These calculated values have been blurred a little, so none is exact.

Q: What is the approximate DFT-HSE06 metastable E<sub>c</sub> − ε(2-/3-) for Ti on Hf's site next to a vacancy of Si in HfSiO4 (I41/amd) (remark: Ti_Hf–v_Si can rearrange into a lower defect)? A: 4.61 eV.
The approximate r2SCAN+rVV10 with HSE06 band edges data give the valence band lineup (bottom layer measured from the top layer) for 1L-WTeSe/1L-PtSe<sub>2</sub> (remark: this method failed a lab check: barrier for holes) as about -0.52 eV.
The ε(+/0) − E<sub>v</sub> for the V<sub>Si</sub>-V<sub>N</sub> complex in Si<sub>2</sub>N<sub>2</sub>O (Cmc2<sub>1</sub>) (remark: v_N–v_Si can rearrange into a lower defect), according to approximate DFT-HSE06, is about 0.86 eV.
[approximate DFT-HSE06] The metastable ε(3+/2+) − E<sub>v</sub> for the V<sub>O</sub>-P<sub>Si</sub> complex in zircon-type ZrSiO<sub>4</sub> is 3.71 eV.
Q: What is the approximate DFT-HSE06 metastable ε(+/0) − E<sub>v</sub> for the W<sub>Hf</sub>-Ca<sub>Hf</sub> complex in baddeleyite-type HfO<sub>2</sub>? A: 0.84 eV.
In the case of Ar migration by the interstitial mechanism in Y2O3 (Ia-3, bixbyite, charge 0), the barrier to long-range migration in three dimensions from approximate DFT-HSE06 is about 2.23 eV.
We report the approximate HSE06 + SOC ΔΦ<sub>Bn</sub> for B for Si in plane 4 (site 1, with 4 Si as neighbours) at a contact of amorphous Ti0.50Si0.50 on Si, sample 1 as 0.63 eV.
Our approximate r2SCAN (Ansatz, relaxing) estimate of the segregation energy normalized by the number of defects for the S-doped Ru (10-11) GB (substitutional, tight site) is about -1.55 eV.
The approximate r2SCAN with hybrid band edges result for the valence band offset (barrier for holes from the semiconductor into the insulator) of SiGe covered by a-Tb<sub>0.8</sub>Si<sub>0.2</sub>O<sub>1.6</sub> (remark: a learned potential made the glass; this method failed its lab check; 4f levels left out) is 2.88 eV.
